ML estimates for materials that may not exist:

According to ML-r2SCAN+rVV10, amorphous Hf57Nb23Ge20 oxide (remark: a learned potential made the glass) has an E of 109 GPa. At the ML-r2SCAN+rVV10 level, melt-quenched amorphous Te<sub>0.52</sub>Ge<sub>0.31</sub>S<sub>0.17</sub> (remark: a learned potential made the glass) shows an E of 21.0 GPa. At the ML-r2SCAN+rVV10 level, amorphous Al58Ni42 oxide (remark: a learned potential made the glass) shows an E of 137 GPa. According to ML-r2SCAN+rVV10, amorphous Hf60Co40 oxide (remark: a learned potential made the glass) has an E of 133 GPa. At the ML-r2SCAN+rVV10 level, melt-quenched amorphous Se<sub>0.63</sub>Ga<sub>0.17</sub>Sb<sub>0.14</sub>Te<sub>0.06</sub> (remark: a learned potential made the glass) shows an E of 22.3 GPa. At the ML-r2SCAN+rVV10 level, melt-quenched amorphous Zr<sub>0.63</sub>Hf<sub>0.21</sub>Ba<sub>0.16</sub>O<sub>1.84</sub> (remark: a learned potential made the glass) shows an E of 111 GPa. At the ML-r2SCAN+rVV10 level, melt-quenched amorphous Sb<sub>0.41</sub>Te<sub>0.41</sub>As<sub>0.18</sub> (remark: a learned potential made the glass) shows an E of 23.6 GPa. At the ML-r2SCAN+rVV10 level, melt-quenched amorphous Al<sub>0.62</sub>Si<sub>0.22</sub>Zr<sub>0.16</sub>O<sub>1.69</sub> (remark: a learned potential made the glass) shows an E of 126 GPa. According to ML-r2SCAN+rVV10, amorphous Si90Sr10 oxynitride with 35% N (remark: a learned potential made the glass) has an E of 112 GPa. According to ML-r2SCAN+rVV10, amorphous Si45Al36Sc19 oxynitride with 50% N (remark: a learned potential made the glass) has an E of 167 GPa. At the ML-r2SCAN+rVV10 level, amorphous Si43Al40Ti13P4 oxynitride with 46% N (remark: a learned potential made the glass) shows an E of 166 GPa. According to ML-r2SCAN+rVV10, amorphous Te74Ti21Ni5 oxide (remark: a learned potential made the glass) has an E of 52.7 GPa. At the ML-r2SCAN+rVV10 level, melt-quenched amorphous Ag<sub>0.66</sub>Hf<sub>0.31</sub>Te<sub>0.03</sub> (remark: a learned potential made the glass) shows an E of 73 GPa. At the ML-r2SCAN+rVV10 level, melt-quenched amorphous S<sub>0.71</sub>Si<sub>0.21</sub>Ge<sub>0.08</sub> (remark: a learned potential made the glass) shows an E of 11.1 GPa. According to ML-DFT-r2SCAN, amorphous Co68Nb23W9 (remark: a learned potential made the glass; the modulus is about 15% above a fully relaxed glass's) has an E of 163 GPa. At the ML-r2SCAN+rVV10 level, melt-quenched amorphous S<sub>0.47</sub>Te<sub>0.45</sub>Ga<sub>0.08</sub> (remark: a learned potential made the glass) shows an E of 19.7 GPa.